formula	space group	system	method	remark	result
Sn2AgZn2	C2/m	-	ML-r2SCAN	-	plasma energy 6.66 eV
Ra2YCo3O7	P2/m	-	ML-r2SCAN+U	-	plasma energy 1.84 eV
Cu2HgCoSe4	P21/c	-	ML-r2SCAN+rVV10	-	predicted band gap 0.00 eV
Rb2PbCl3F	Amm2	-	ML-r2SCAN+rVV10	-	electron effective mass m* 0.56 m₀
SnGeO	C2/m	-	ML-r2SCAN+rVV10	-	predicted band gap 0.00 eV
glassy Se-Ge-As (30 at.% Ge and 27 at.% As, balance Se)	-	-	an ML model of a learned potential	-	density ρ 4.46 g/cm3
Pd(111)/CaTiO3(001) interface	-	-	ML-r2SCAN+rVV10	this method failed a lab check	separation work 1.13 J/m^2
Cu2CdSnTe3S	Cm	N replacing Sn, optimal growth conditions for forming the defect	ML-r2SCAN+rVV10 with HSE06 band edges	further charges may be stable	E_form (E_F at midgap) 3.47 eV